monoclinic Cu6Sn5(001)/cubic TiCoSb(110)
functional: ML-r2SCAN+rVV10
remark: this method failed a lab check
work of separation: 2.14 J m-2

LuIn21Ag8Sb14Te14S2 (space group P-4m2, No. 115)
functional: ML-r2SCAN+rVV10
remark: without LO-TO splitting
top zone-centre optical mode: 241 cm-1